| Compound | Space group | Theory | E_form [eV atom⁻¹] |
|---|---|---|---|
| Bi1 La1 O8 V2 | I4̄ | ML-r²SCAN | -2.68 |
| Ni2 Ru1 Zr3 | P4/mmm | ML-r²SCAN | -0.45 |
| Ti4AuC2Sb | P-6m2 | ML-r²SCAN | -0.75 |
| Al1 Si2 Tm2 | Immm | ML-r²SCAN | -0.75 |
| Pt1 Te2 Th3 | C2/m | ML-r²SCAN+rVV10 | -1.31 |
| SrIr2Zn9 | Pmma | ML-r²SCAN | -0.29 |
| N2 Sc1 Ti10 Zn2 Zr1 | P2/m | ML-r²SCAN | -0.60 |
| Al1 Hf1 Ir2 | P4/mmm | ML-r²SCAN | -1.01 |
| C2 In1 Sc2 | Im3̄m | ML-r²SCAN | -0.42 |
| Pd1 Sr2 | R3m | ML-r²SCAN+rVV10 | -0.39 |
| K1 Ni1 P1 S4 | I4/mcm | ML-r²SCAN+rVV10 | -0.72 |
| Cr3 S6 Tl2 | C2/m | ML-r²SCAN | -0.86 |
| In4 Ni5 Ta1 | P4/mmm | ML-r²SCAN | -0.12 |
| Ca2InAs2 | I-4m2 | ML-r²SCAN+rVV10 | -1.01 |
| Cu6 I26 Li2 Y2 Zr3 | P1̄ | ML-vdW-DF-cx | -0.78 |
| Cd3 Cl8 Fr2 | C2/m | ML-r²SCAN+rVV10 | -1.70 |
| O7 Pu1 Sm3 | C222₁ | ML-r²SCAN | -3.59 |
| O6 Sc1 Sr2 Ti1 | C2/m | ML-r²SCAN | -3.25 |
| As16 Mg8 Sn7 Zr1 | I4̄ | ML-HSEsol | -0.41 |
| Ru4 Sc1 Sn3 | I4/mmm | ML-r²SCAN | -0.39 |
| ordered Mg₀.₂₅Zn₀.₇₅Se₀.₅S₀.₅ | P4̄m2 | ML-HSE06 | -1.06 |
| Mg10 Mn3 O16 | Pmmm | ML-r²SCAN+U | -2.69 |
| Ga1 Li1 Ta1 | Amm2 | ML-r²SCAN | -0.19 |
| SrNi10Sn2B4O21 | Amm2 | ML-r²SCAN | -1.76 |